According to ML-r2SCAN, Fe4GeSnC2 (I4/mmm) has a C_abs/V of a small sphere in water (700–1350 nm) of 4.29 μm²/μm³.
According to ML-r2SCAN, GaCo2U6 (Immm) has a C_abs/V of a small sphere in water (700–1350 nm) of 2.72 μm²/μm³.
At the ML-r2SCAN level, Pd4MgTi3 (I4/mmm) shows a C_abs/V of a small sphere in water (700–1350 nm) of 6.26 μm²/μm³.
According to ML-r2SCAN+rVV10, body-centered cubic arsenic has a C_abs/V of a small sphere in water (700–1350 nm) of 1.39 μm²/μm³.
According to ML-r2SCAN, Ti2Y12GeB8 (Im-3) has a C_abs/V of a small sphere in water (700–1350 nm) of 5.75 μm²/μm³.
According to ML-r2SCAN, PdSr2Ba (P4/mmm) has a C_abs/V of a small sphere in water (700–1350 nm) of 7.67 μm²/μm³.
According to ML-r2SCAN, IrZn4Al4MgBa (F-43m) has a C_abs/V of a small sphere in water (700–1350 nm) of 4.69 μm²/μm³.
According to ML-r2SCAN, Si2Ni13Sn4Mo4 (P-3m1) has a C_abs/V of a small sphere in water (700–1350 nm) of 4.53 μm²/μm³.
At the ML-r2SCAN+rVV10 level, Ge2AsNa3 (Immm) shows a C_abs/V of a small sphere in water (700–1350 nm) of 7.99 μm²/μm³.
According to ML-r2SCAN+rVV10, Sn2La5Sb2 (Cmce) has a C_abs/V of a small sphere in water (700–1350 nm) of 6.18 μm²/μm³.
At the ML-r2SCAN level, Be7Co4Ti3Si (Fm-3m) shows a C_abs/V of a small sphere in water (700–1350 nm) of 4.11 μm²/μm³.
According to ML-r2SCAN, Tb2Nd2Cd7GePt6 (C2/m) has a C_abs/V of a small sphere in water (700–1350 nm) of 5.30 μm²/μm³.